Approximate values from a learned model for possibly hypothetical materials (not calculations):

Formula	Symmetry	System	Theory	Remark	Result
Sn3Zn gate electrode on a-SiO2	-	-	ML-r2SCAN meta-GGA	a learned potential made the glass	work per unit area to separate the interface without relaxation 0.07 J/m2
Ir16Ge19B	I-43d	-	ML-r2SCAN meta-GGA	-	bulk modulus 189 GPa
cubic SeTe3Zn4	#215	Na_i center	an ML model of the study of a defect (r2SCAN+rVV10, against HSE06's band edges)	further charges may be stable	E_f(defect) at EF = (EV + EC)/2 for the most favorable chemical potentials 0.84 eV
F-43m ScNiSb(110) on I-42d CuGaTe2(110)	-	-	ML-r2SCAN+rVV10	this method failed a lab check	ideal work of separation 1.77 J/m2
CuAu(101)/AlF3(01−12)	-	-	ML-r2SCAN+rVV10	this method failed a lab check	ideal work of separation 0.38 J/m2
triclinic Cl8CsH2Sb	#2	Mo_Sb center	ML-DD-RSH-CAM	further charges may be stable	(0/-) acceptor level above the valence band 3.45 eV
tetragonal Bi2ClO4Tm(101)	#123	from the bulk band edges	ML-HSE06 hybrid DFT	4f levels left out	IP 6.26 eV
AgMg(110)/CaO(001)	-	-	ML-r2SCAN+rVV10	this method failed a lab check	ideal work of separation 0.71 J/m2
hexagonal CCr2Mg(0001)	#194	-	ML-DFT (PBEsol)	-	E_surf 1.55 J/m2
rock-salt LiF(100) grown on rhombohedral Sb2Te2Se(0001)	-	-	ML-r2SCAN+rVV10 with HSE06 band edges	-	valence band discontinuity ΔEv (positive if higher in LiF) -4.76 eV
orthorhombic HfO4Pt(011)	#62	-	ML-r2SCAN meta-GGA	-	E_surf 1.41 J/m2
C14H9BrAs2	Immm	-	ML-r2SCAN+rVV10	-	effective hole mass 4.4 m_e